Machine-learning estimates, not calculations

Crystal, Symmetry, Case, Method, Result
monoclinic HfO2, -, complex of a phosphorus-for-hafnium substitution and an aluminum-for-hafnium substitution, ML-estimated hybrid DFT (HSE06), "binding energy ((Al(Hf)–P(Hf))²⁺ formed from Al(Hf)¹⁺ + P(Hf)¹⁺, > 0 is attractive) 0.68 eV"
tetragonal SrTiO3, I4/mcm, complex of a beryllium interstitial defect and an aluminum-for-titanium substitution, ML-hybrid DFT (HSE06), "binding energy ((Al(Ti)–Be(i))²⁺ formed from Al(Ti)⁰ + Be(i)²⁺, > 0 is attractive) 0.24 eV"
wurtzite GaN, P6_3mc, complex of a lithium interstitial defect and a fluorine interstitial defect, ML-estimated hybrid DFT (HSE06), "binding energy (Fermi level at the conduction band minimum, > 0 is attractive) 0.91 eV"
m-ZrO2, -, complex of a hydrogen interstitial defect and a beryllium interstitial defect, ML-predicted hybrid DFT (HSE06), "binding energy ((Be(i)–H(i))³⁺ formed from Be(i)²⁺ + H(i)¹⁺, > 0 is attractive) -0.21 eV"
α-Al2O3, R-3c, N on O's site next to interstitial Co, ML-predicted hybrid DFT (HSE06), "binding energy ((N(O)–Co(i))³⁺ formed from N(O)¹⁺ + Co(i)²⁺, > 0 is attractive) 0.37 eV"
2H-AlN, -, complex of a potassium interstitial defect and a silicon-for-aluminum substitution, estimated hybrid DFT (HSE06), "binding energy (Fermi level in the middle of the gap, > 0 is attractive) -0.5 eV"
monoclinic Ga2O3, -, complex of a gallium self-interstitial and a germanium-for-gallium substitution, ML-hybrid DFT (HSE06), "binding energy (neutral pair from neutral constituents, > 0 is attractive) 0.22 eV"
InGaZnO4, P2/m, "complex of a potassium interstitial defect and a tin-for-indium substitution, compositionally ordered alloy", ML-estimated hybrid DFT (HSE06), "binding energy ((Sn(In)–K(i))²⁺ formed from Sn(In)¹⁺ + K(i)¹⁺, > 0 is attractive) -0.39 eV"
wurtzite ZnO, -, complex of a titanium-for-zinc substitution and a silicon-for-zinc substitution, ML-estimated hybrid DFT (HSE06), "binding energy ((Si(Zn)–Ti(Zn))⁴⁺ formed from Si(Zn)²⁺ + Ti(Zn)²⁺, > 0 is attractive) -1.7 eV"
diamond (C), -, complex of germanium on a lattice site and silver on a lattice site, ML-predicted hybrid DFT (HSE06), "binding energy ((Ag(C)–Ge(C))¹⁻ formed from Ag(C)¹⁻ + Ge(C)⁰, > 0 is attractive) 1.5 eV"
hexagonal La2O3, P-3m1, complex of a potassium-for-lanthanum substitution and a germanium-for-lanthanum substitution, ML-hybrid DFT (HSE06), "binding energy (neutral pair from neutral constituents, > 0 is attractive) 3.55 eV"
alpha-Ge, -, complex of a fluorine interstitial defect and a beryllium interstitial defect, estimated hybrid DFT (HSE06), "binding energy ((Be(i)–F(i))¹⁻ formed from Be(i)⁰ + F(i)¹⁻, > 0 is attractive) 0.47 eV"
zinc-blende GaAs, F-43m, complex of a tungsten-for-gallium substitution and a copper-for-gallium substitution, estimated hybrid DFT (HSE06), "binding energy (Fermi level in the middle of the gap, > 0 is attractive) 0.81 eV"
bixbyite In2O3, Ia-3, complex of a selenium-for-oxygen substitution and a selenium-for-oxygen substitution, ML-estimated hybrid DFT (HSE06), "binding energy ((Se(O)–Se(O))⁴⁺ formed from Se(O)²⁺ + Se(O)²⁺, > 0 is attractive) -0.12 eV"
rutile SnO2, P4_2/mnm, complex of a manganese interstitial defect and a lithium interstitial defect, ML-estimated hybrid DFT (HSE06), "binding energy ((Li(i)–Mn(i))¹⁺ formed from Li(i)¹⁺ + Mn(i)⁰, > 0 is attractive) 0.26 eV"
molybdenite (MoS2), P6_3/mmc, complex of a zinc-for-molybdenum substitution and a sulfur antisite on the molybdenum site, estimated hybrid DFT (HSE06), "binding energy ((S(Mo)–Zn(Mo))²⁻ formed from S(Mo)⁰ + Zn(Mo)²⁻, > 0 is attractive) 0.46 eV"